Estimated by a model fitted to DFT

| formula | method | remark | result |
|---|---|---|---|
| C2/m Ni3Sn4(20-1) on Fm-3m Rh(111) | ML-estimated r²SCAN+rVV10 | - | work per unit area to separate the interface into two free surfaces 3.49 J/m² |
| Fm-3m CeO2 (110)/Pnma GdGaO3 (100) interface | ML-estimated r²SCAN+rVV10 | - | work per unit area to separate the interface into two free surfaces 1.87 J/m² |
| P42/mnm RuO2(101) on I41/amd Mo2N(100) | ML-estimated r²SCAN+rVV10 | - | work per unit area to separate the interface into two free surfaces 2.91 J/m² |
| P-6m2 TaN(10-11) on P-3m1 SiTe2(0001) | ML-estimated r²SCAN+rVV10 | - | work per unit area to separate the interface into two free surfaces 2.8 J/m² |
| P4/nmm HfSiS (001)/Ibam V6Si5 (010) interface | ML-estimated r²SCAN+rVV10 | - | work per unit area to separate the interface into two free surfaces 1.22 J/m² |
| P63/mmc Tm(0001) on Immm CsS(011) | ML-estimated r²SCAN+rVV10 | this method failed a lab check: work of separation | work per unit area to separate the interface into two free surfaces 1.33 J/m² |
| Zr (0001)–litharge-type SnO (001) interface | ML-estimated r²SCAN+rVV10 | this method failed a lab check: a work of adhesion's change between two substrates | reversible work per unit area to separate the interface into two free surfaces 1.53 J/m² |
| Pmmn TaNi3 (100)/Fm-3m PtSn2 (111) interface | ML-estimated r²SCAN+rVV10 | - | work per unit area to separate the interface into two free surfaces 2.56 J/m² |
| R-3m Bi2Te2S (0001)/Pbca ZnSb (001) interface | ML-estimated r²SCAN+rVV10 | - | work per unit area to separate the interface into two free surfaces 0.25 J/m² |
| C2/m Ta2Te3(20-1) on R-3m Ge4As2Te7(0001) | ML-estimated r²SCAN+rVV10 | this method failed a lab check: work of separation | work per unit area to separate the interface into two free surfaces 0.25 J/m² |
| Zr (0001)–ZrO2 (−111) (baddeleyite type) interface | ML-estimated r²SCAN+rVV10 | this method failed a lab check: a work of adhesion's change between two substrates | reversible work per unit area to separate the interface into two free surfaces 2.38 J/m² |
| P4/mmm NbIr (101)/P6_3/mmc AuSn (10-10) interface | ML-estimated r²SCAN+rVV10 | - | work per unit area to separate the interface into two free surfaces 2.55 J/m² |
| Pnma CaSnO3 (010)/F-43m InP (110) interface | ML-estimated r²SCAN+rVV10 | - | work per unit area to separate the interface into two free surfaces 1.13 J/m² |
| Pnma SrZrO3(001) on I-42d CuGaTe2(110) | ML-estimated r²SCAN+rVV10 | - | work per unit area to separate the interface into two free surfaces 0.81 J/m² |
| P41212 Ti5Si4(101) on P6/mmm AlB2(10-12) | ML-estimated r²SCAN+rVV10 | - | work per unit area to separate the interface into two free surfaces 3.42 J/m² |
| P-42_1c Pd4Se (100)/P6_3/mmc Cr2AlC (0001) interface | ML-estimated r²SCAN+rVV10 | - | work per unit area to separate the interface into two free surfaces 5.16 J/m² |
| I4_1/amd YSi2 (001)/Fm-3m CaF2 (111) interface | ML-estimated r²SCAN+rVV10 | this method failed a lab check: work of separation | work per unit area to separate the interface into two free surfaces 0.39 J/m² |
| Cmcm TaB (010)/P6_3/mmc Tm (0001) interface | ML-estimated r²SCAN+rVV10 | - | work per unit area to separate the interface into two free surfaces 4.18 J/m² |
| P6_3/mcm Hf5Si3 (0001)/Pm-3m ZrRh3 (100) interface | ML-estimated r²SCAN+rVV10 | - | work per unit area to separate the interface into two free surfaces 5.45 J/m² |
| Fd-3m LaPt2 (110)/Pm-3m ZrIr3 (100) interface | ML-estimated r²SCAN+rVV10 | - | work per unit area to separate the interface into two free surfaces 3.68 J/m² |
| Pnma Ni2Si (001)/P2_1/m Zn3Mo2O9 (001) interface | ML-estimated r²SCAN+rVV10 | this method failed a lab check: work of separation | work per unit area to separate the interface into two free surfaces 1.14 J/m² |
| Fm-3m RbCl (110)/Pnma GeSe (100) interface | ML-estimated r²SCAN+rVV10 | - | work per unit area to separate the interface into two free surfaces 0.23 J/m² |
| P4_2/mnm Ti2N (210)/P6_3/mmc Ti3SiC2 (0001) interface | ML-estimated r²SCAN+rVV10 | - | work per unit area to separate the interface into two free surfaces 4.49 J/m² |
| Pmn2_1 Cu2CdGeS4 (110)/P6_3mc AlN (10-10) interface | ML-estimated r²SCAN+rVV10 | - | work per unit area to separate the interface into two free surfaces 0.95 J/m² |
| P-6m2 MoC (10-10)/I-42d MgSiAs2 (100) interface | ML-estimated r²SCAN+rVV10 | this method failed a lab check: work of separation | work per unit area to separate the interface into two free surfaces 2.04 J/m² |
| P4/mmm FePd (001)/P-4m2 InGaSb2 (001) [zincblende (100)] interface | ML-estimated r²SCAN+rVV10 | this method failed a lab check: work of separation | work per unit area to separate the interface into two free surfaces 2.66 J/m² |
| Pm-3m TiRu (110)/P6_322 Ni3N (0001) interface | ML-estimated r²SCAN+rVV10 | - | work per unit area to separate the interface into two free surfaces 4.82 J/m² |
| Im-3m Ta (110)/Fm-3m Cs2SnCl6 (100) interface | ML-estimated r²SCAN+rVV10 | this method failed a lab check: work of separation | work per unit area to separate the interface into two free surfaces 0.52 J/m² |
| Fd-3m YIr2 (111)/Pbcn W2C (010) interface | ML-estimated r²SCAN+rVV10 | - | work per unit area to separate the interface into two free surfaces 4.42 J/m² |
| I4/mmm NbPd3 (101)/Fm-3m ZrO2 (111) interface | ML-estimated r²SCAN+rVV10 | this method failed a lab check: work of separation | work per unit area to separate the interface into two free surfaces 1.97 J/m² |
| P2_1/m TiS3 (10-1)/R-3c GaF3 (10-14) interface | ML-estimated r²SCAN+rVV10 | - | work per unit area to separate the interface into two free surfaces 0.49 J/m² |
| Im-3m Cr (111)/Fm-3m Pt (111) interface | ML-estimated r²SCAN+rVV10 | - | work per unit area to separate the interface into two free surfaces 5.31 J/m² |